Rough figures, taken from calculations and perturbed at random.

The approximate r2SCAN (Ansatz, on VASP's structure) data give the electron barrier height shift for P for Si in plane 2 (site 4, with 1 Ni, 2 Ge and 2 Si as neighbours) at a contact of amorphous Ni0.50(Si,Ge)0.50 on Si0.5Ge0.5, sample 4 as -0.30 eV.
When a substitutional gallium impurity at the amorphous-Ti0.50Si0.50-on-Si contact (sample 7, atomic plane 2, Si site 3, first shell of 1 Ti and 4 Si) is treated with approximate HSE06+SOC, the electron barrier height shift is about 0.23 eV.
For a system consisting of In for Si in plane 3 (site 2, with 4 Si as neighbours) at a contact of amorphous Ti0.50Si0.50 on Si, sample 26, the approximate r2SCAN (VASP, relaxed) electron barrier height shift is about 0.3 eV.
System: the S-on-Si substitution with 4 Ti and 1 Si neighbours in the film of the a-Ti0.50Si0.50-on-Si contact (site 1, sample 1); functional: approximate r2SCAN (VASP, relaxed, force limit: 0.015, k points: 4); electron barrier height shift: about 0.02 eV.
The electron barrier height shift for the B-doped a-Ti0.33Si0.67/Si contact (sample 2, dopant on Si site 1 in plane 3, with 4 Si neighbors), according to approximate r2SCAN (Ansatz, unrelaxed), is about 0.41 eV.
The approximate HSE06 (VASP, unrelaxed) data give the electron barrier height shift for substitutional S on Ge site 3 (4 Ti and 3 Si neighbors) in the amorphous Ti0.50(Si,Ge)0.50 contact film on Si0.5Ge0.5 (wide sample 3) as about -0.05 eV.
The approximate HSE06+SOC functional places the electron barrier height shift for B_Ge at the a-Ti0.50(Si,Ge)0.50/Si0.5Ge0.5 interface (wide sample 6, plane 1, site 6, neighbors: 1 Ti, 1 Ge, 2 Si) at about 0.03 eV.
In the case of P for Si in plane 2 (site 2, with 1 Ti and 4 Si as neighbours) at a contact of amorphous Ti0.50Si0.50 on Si, sample 7, the electron barrier height shift from approximate r2SCAN (VASP, relaxed) is about -0.15 eV.
The predicted electron barrier height shift for a substitutional arsenic impurity at the amorphous-Pt0.50Si0.50-on-Si contact (sample 2, atomic plane 1, Si site 1, first shell of 2 Pt and 2 Si), using approximate HSE06+SOC, is 0.0 eV.
Evaluating the electron barrier height shift for the Ga-doped a-Ti0.50Si0.50/Si contact (sample 26, dopant on Si site 1 in plane 3, with 4 Si neighbors) with approximate r2SCAN (Ansatz, on VASP's structure) gives about 0.16 eV.
Question: For the Al-doped a-Ti0.50Si0.50/Si contact (sample 11, dopant on Si site 1 in plane 4, with 4 Si neighbors), what is the electron barrier height shift in approximate r2SCAN (VASP, relaxed)? Answer: 0.3 eV.
The value we adopt for the approximate r2SCAN (VASP, relaxed, k points: 6) electron barrier height shift of Ga substituting for Ge in plane 5 (site 3, 1 Ge and 3 Si neighbors) at the a-Ti0.50(Si,Ge)0.50/Si0.5Ge0.5 interface, sample 4 is 0.63 eV.
Based on approximate r2SCAN (VASP, unrelaxed, k points: 4), the electron barrier height shift for Al for Si in the film (site 5, with 6 Ti and 3 Si as neighbours) at a contact of amorphous Ti0.50Si0.50 on Si, sample 2 is estimated at about 0.10 eV.
The electron barrier height shift for a substitutional antimony impurity at the amorphous-Ni0.50Si0.50-on-Si contact (sample 4, atomic plane 1, Si site 1, first shell of 1 Ni and 3 Si), according to approximate HSE06+SOC, is about -0.31 eV.
When S for Ge in the film (site 1, with 5 Ti and 1 Ge as neighbours) at a contact of amorphous Ti0.50(Si,Ge)0.50 on Si0.5Ge0.5, wide sample 3 is treated with approximate r2SCAN (VASP, unrelaxed), the electron barrier height shift is -0.06 eV.
Estimated electron barrier height shift for the Ga-doped a-Ti0.50Si0.50/Si contact (sample 11, dopant on Si site 1 in plane 3, with 4 Si neighbors) (approximate HSE06+SOC): 0.29 eV.
Approximate HSE06+SOC predicts the electron barrier height shift for a substitutional antimony impurity at the amorphous-Ti0.50Si0.50-on-Si contact (sample 10, atomic plane 1, Si site 2, first shell of 2 Ti and 2 Si) to be about -0.1 eV.
Approximate r2SCAN (Ansatz, on VASP's structure, spin orbit: False) predicts the electron barrier height shift for Sn for Si in plane 3 (site 3, with 4 Si as neighbours) at a contact of amorphous Ni0.50Si0.50 on Si, sample 4 to be 0.05 eV.
